# Machine-learning estimates for materials that may not exist (not calculations)

Ti4Al3Bi (space group P4/mmm)
functional: ML-r²SCAN
E_f: -0.3 eV atom⁻¹

V5Cr10Sn4Si(112) slab (space group I4/m, No. 87)
functional: ML-r²SCAN
surface energy γ: 1.8 J m-2

NbSe2/monolayer GeS
functional: ML-r²SCAN+rVV10
work of separation without relaxation: 0.3 J m-2

trigonal Si3N4(10-10) on rhombohedral AlF3(10-14)
functional: ML-r²SCAN+rVV10
remark: this method failed a lab check
work of separation per unit area: 2.2 J m-2

ZrO2-terminated BaZrO3(001) (cubic perovskite type)/Os(0001) interface
functional: ML-r²SCAN+rVV10 with HSE06 band edges
n-SBH: 2.0 eV

amorphous Si–Sr–O (26.7 at.% Si, 9.9 at.% Sr and 63.4 at.% O)
functional: an ML model of a learned potential
density: 2.9 g/cm3

Na2GaRhO4 (space group I4/m), neutral O vacancy, O-rich
functional: ML-r²SCAN
formation energy: 3.8 eV

Sr2ZnPtO6 (space group I4/m), neutral O vacancy, O-rich
functional: ML-r²SCAN
formation energy: 1.1 eV

TiO2-terminated BaTiO3(001) (cubic perovskite type)/AgMg(110) interface
functional: ML-r²SCAN+rVV10
remark: this method failed a lab check
interface separation energy: 1.5 J m-2

LaPt5 on GaP(001)
functional: ML-r²SCAN
interfacial energy γ: 0.4 J m-2

bismuth(III) iodide (space group R-3, No. 148), N_Bi
functional: ML-HSE06
remark: further charges may be stable
(+/0) donor level above the valence band: 0.6 eV

NaYFePbBr8 (space group C2/m, No. 12)
functional: ML-r²SCAN+U+rVV10
me*: 11 m_e

Na4Ca6MgMn5Br28 (space group R-3m, No. 166)
functional: ML-r²SCAN+U
K0: 22 GPa

magnesium metasilicate (space group Pnma, No. 62), neutral V_O, in the oxygen-rich limit
functional: ML-r²SCAN
formation energy: 6.8 eV

MAX-phase Ti2GaN(0001) on orthorhombic Sr3Sn2O7(100)
functional: ML-r²SCAN+rVV10 with HSE06 band edges
remark: this method failed a lab check
n-SBH: -0.3 eV

amorphous Mg–Si–Al–Ta–O (18.4 at.% Mg, 12.8 at.% Si, 6 at.% Al, 2.8 at.% Ta and 60 at.% O)
functional: ML-r²SCAN
remark: a learned potential made the glass
formation energy per atom: -3.0 eV atom⁻¹